monoclinic As$_6$SiTe$_3$Se$_2$ [No. 12]
functional: ML-r2SCAN+rVV10
reflectance at 550 nm: 62.2 %

Ba4In5 [P63/mmc]
functional: ML-DFT (r2SCAN)
reflectance at 550 nm: 54.2 %

rhombohedral Cu$_9$ZrSc$_2$ [No. 166]
functional: ML-DFT (r2SCAN)
reflectance at 550 nm: 57.5 %

trigonal Ga$_2$Cu$_2$LaBa [No. 164]
functional: ML-DFT (r2SCAN)
reflectance at 550 nm: 57.0 %